# Neural-network predictions for materials that may not exist (not first-principles results)

With ML-DFT-r2SCAN, we obtain for magnesium aluminum tin arsenide (MgAl<sub>2</sub>SnAs<sub>4</sub>) in I-4 an energy of formation of -0.5 eV per atom. With ML-r2SCAN with HSE06 band edges, we obtain for a NbB contact on CdSe (0001) (remark: this method failed a lab check) an electron barrier of -0.4 eV. Calculations on Ti<sub>11.3</sub>Hf<sub>9.9</sub>Zr<sub>8.2</sub>Y<sub>4.8</sub>O<sub>65.9</sub> glass with ML-r2SCAN+rVV10 (remark: a learned potential made the glass) yield a density of 6.2 g/cm³. With ML-r2SCAN+rVV10, we obtain for Te<sub>27.6</sub>Bi<sub>3.8</sub>Al<sub>3.1</sub>O<sub>65.5</sub> glass (remark: a learned potential made the glass) a formation energy of -1.3 eV/atom.